## Ga6PaAsO12 (space group Immm)
ML-r2SCAN, with HSE06's ε∞ results
ε(0): 25.1

## AuFeF6 (space group P-1)
ML-r2SCAN+U+rVV10 and HSE06 results
ε(0): 6.13

## WAg6O6 (space group R-3)
ML-r2SCAN meta-GGA results
ε(0): 18.7

## CdNa2GeS4 (space group P-1)
ML-HSEsol results
ε(0): 9.3

## Sr3Sc2WO9 (space group R32)
ML-r2SCAN meta-GGA results
ε(0): 38.6

## SrMgSiO4 (space group Pnma)
ML-r2SCAN meta-GGA results
ε(0): 8.4

## Sn2N3H (space group Cmc21)
ML-r2SCAN+rVV10 results
ε(0): 9.9

## UAc2Ba3Rb6As7P (space group C2/m)
ML-r2SCAN and r2SCAN+rVV10 results
ε(0): 15.5

## Ba3IrO6 (space group C2/m)
ML-r2SCAN+U results
ε(0): 21.5

## HgAg2SiS4 (space group I-42m)
ML-r2SCAN meta-GGA results
ε(0): 13.0

## Sr2KFrF6 (space group P1)
ML-r2SCAN meta-GGA results
ε(0): 7.4

## Sm2O3 (space group R-3c)
ML-r2SCAN meta-GGA results
ε(0): 16.5

## TiTe2O6 (space group P21/c)
ML-r2SCAN meta-GGA results
ε(0): 26.5

## Li2BInO4 (space group P-1)
ML-r2SCAN meta-GGA results
ε(0): 7.9

## SbOF (space group Cc)
ML-r2SCAN and r2SCAN+rVV10 results
ε(0): 12.6

## Cu3Zn3HfGd3Na5As9 (space group P21)
ML-r2SCAN and r2SCAN+rVV10 results
ε(0): 18.3